Machine-learning estimates, not calculations

Q: What does surrogate r²SCAN+rVV10 give for the rhombohedral CrBr3 (0001)/cubic Cs2GeF6 (111) interface?
A: The ideal work of separation (W_sep) is 0.2 J m-2.

Task: estimate the surrogate r²SCAN+rVV10 result for the hexagonal Pt2Ge (10-10)/hexagonal Sr (10-10) interface.
Answer: ideal work of separation (W_sep) 2.8 J m-2

Task: estimate the surrogate r²SCAN+rVV10 result for Fd-3m LuRh2(100) on P63/mmc Ho(10-10).
Answer: ideal work of separation (W_sep) 3.9 J m-2

Task: estimate the surrogate r²SCAN+rVV10 result for the cubic ErMg (110)/rhombohedral Bi (0001) interface.
Answer: ideal work of separation (W_sep) 1.5 J m-2

Q: What does surrogate r²SCAN+rVV10 give for the rhombohedral Sb2Te2Se (0001)/trigonal CaMg2N2 (0001) interface?
A: The ideal work of separation (W_sep) is 0.5 J m-2.

Q: What does surrogate r²SCAN+rVV10 give for the tetragonal Gd2BiO2 (001)/rhombohedral Ti5Al2C3 (0001) interface?
A: The ideal work of separation (W_sep) is 3.4 J m-2.

Q: What does surrogate r²SCAN+rVV10 give for the monoclinic Li3TaO4 (001)/tetragonal BaHCl (001) interface?
A: The ideal work of separation (W_sep) is 0.5 J m-2.

Task: estimate the surrogate r²SCAN+rVV10 result for Pa-3 PdAs2(110) on P21/m Pt6Si5(001).
Answer: ideal work of separation (W_sep) 2.2 J m-2

Task: estimate the surrogate r²SCAN+rVV10 result for the orthorhombic ScSi (010)/cubic PdGa (110) interface.
Answer: ideal work of separation (W_sep) 2.8 J m-2

Task: estimate the surrogate r²SCAN+rVV10 result for the monoclinic MoO2 (010)/tetragonal Ta2Ni (211) interface.
Answer: ideal work of separation (W_sep) 3.6 J m-2

Q: What does surrogate r²SCAN+rVV10 give for the orthorhombic Ti3B4 (001)/monoclinic Y2SiO5 (10-1) interface (remark: this method failed a lab check: work of separation)?
A: The ideal work of separation (W_sep) is 1.7 J m-2.

Q: What does surrogate r²SCAN+rVV10 give for the cubic TiC (100)/monoclinic InTaO4 (11-1) interface (remark: this method failed a lab check: work of separation)?
A: The ideal work of separation (W_sep) is 1.2 J m-2.

Q: What does surrogate r²SCAN+rVV10 give for the monoclinic MoO2 (010)/trigonal SrMg2Sb2 (0001) interface (remark: this method failed a lab check: work of separation)?
A: The ideal work of separation (W_sep) is 1.1 J m-2.

Q: What does surrogate r²SCAN+rVV10 give for P6/mmm CoSn(20-21) on C2/m Pt3Si(110)?
A: The ideal work of separation (W_sep) is 3 J m-2.

Task: estimate the surrogate r²SCAN+rVV10 result for the cubic LaS (100)/cubic Ac (100) interface.
Answer: ideal work of separation (W_sep) 1.4 J m-2

Q: What does surrogate r²SCAN+rVV10 give for the monoclinic Te2O5 (001)/hexagonal BeO (0001)A interface?
A: The ideal work of separation (W_sep) is 1.8 J m-2.

Task: estimate the surrogate r²SCAN+rVV10 result for Fm-3m CoSi2(111) on Pbcm TlF(100) (remark: this method failed a lab check: work of separation).
Answer: ideal work of separation (W_sep) 0.5 J m-2

Q: What does surrogate r²SCAN+rVV10 give for the tetragonal TaO2 (100)/rhombohedral MgCN2 (01-12) interface (remark: this method failed a lab check: work of separation)?
A: The ideal work of separation (W_sep) is 1.1 J m-2.

Task: estimate the surrogate r²SCAN+rVV10 result for Ga (010)/CrB-type TaB (101) (remark: this method has passed no lab check, and failed one on pairs that react).
Answer: separation work 2.9 J m-2

Q: What does surrogate r²SCAN+rVV10 give for the hexagonal BN (0001)/cubic ScPdSb (110) interface?
A: The ideal work of separation (W_sep) is 0.4 J m-2.

Q: What does surrogate r²SCAN+rVV10 give for the monoclinic Nb6C5 (110)/hexagonal MnSb (10-10) interface?
A: The ideal work of separation (W_sep) is 2.3 J m-2.

Task: estimate the surrogate r²SCAN+rVV10 result for the hexagonal Nb2GaC (0001)/hexagonal Tb (10-11) interface.
Answer: ideal work of separation (W_sep) 3.1 J m-2

Q: What does surrogate r²SCAN+rVV10 give for the orthorhombic CrB (111)/cubic YNi2 (100) interface?
A: The ideal work of separation (W_sep) is 3.8 J m-2.

Task: estimate the surrogate r²SCAN+rVV10 result for the orthorhombic Pd3Te2 (010)/orthorhombic MoO3 (100) interface (remark: this method failed a lab check: work of separation).
Answer: ideal work of separation (W_sep) 0.8 J m-2